Au8 Ca1 Sr2 (space group No. 12) by ML-r²SCAN => ρ·λ 21.6 ×10⁻¹⁶ Ω m²